{"formula": "β-Al0.5Ga1.5O3/β-Al1.25Ga0.75O3 on β-In0.25Ga1.75O3(010)", "xc": "an ML model of a dielectric-dependent hybrid with spin–orbit coupling", "remark": "this method failed a lab check", "band offset CBM(β-Al1.25Ga0.75O3) − CBM(β-Al0.5Ga1.5O3) [eV]": 0.78}
{"formula": "Li2HgBi(110) slab", "sg": "F-43m, cubic", "xc": "ML-r2SCAN+rVV10", "work function Φ [eV]": 4.08}
{"formula": "HgAl2Te4", "sg": "Fd-3m", "xc": "ML-r2SCAN+rVV10, averaged at 300 K", "average effective mass of holes [mₑ]": 0.43}
{"formula": "Nd3Y4HfGa12Ag4(111) slab", "sg": "P1, triclinic", "xc": "ML-DFT (r2SCAN)", "work function Φ [eV]": 3.72}
{"formula": "Ac2GaN3", "sg": "Cmcm, orthorhombic", "xc": "ML-hybrid DFT (HSE06)", "estimated E_g [eV]": 1.54}
{"formula": "ordered Cu3Al0.5In0.5(201) slab", "sg": "Pmm2, orthorhombic", "xc": "ML-DFT (r2SCAN)", "surface energy per unit area [J/m²]": 1.28}
{"formula": "ordered Cs0.6Rb0.4NaS", "sg": "Cmce, orthorhombic", "xc": "ML-DFT (r2SCAN)", "elastic shear modulus [GPa]": 12.0}
{"formula": "ZnBe2Se3", "sg": "Cc, monoclinic", "case": "Cu substitutional on Zn, in the growth that favours it most", "xc": "ML-r2SCAN with HSE06 band edges", "remark": "further charges may be stable", "energy of defect formation with the Fermi level at the gap centre [eV]": -0.25}
{"formula": "hexagonal Hf5Ge3 (10-10)/orthorhombic strontium pyroniobate (010) stack", "xc": "ML-r2SCAN+rVV10 with HSE06 band edges", "remark": "this method failed a lab check", "n-SBH [eV]": -0.06}
{"formula": "tantalum nitride (100)–ML palladium diselenide interface", "xc": "ML-r2SCAN+rVV10", "unrelaxed interfacial cleavage energy [J/m²]": 3.73}
{"formula": "BaZn2(PO4)2", "sg": "P-1, triclinic", "xc": "ML-DFT (r2SCAN)", "electron effective mass [mₑ]": 0.51}
{"formula": "DyZnSn", "sg": "P63/mmc, hexagonal", "xc": "ML-DFT (r2SCAN)", "ħω_p [eV]": 2.44}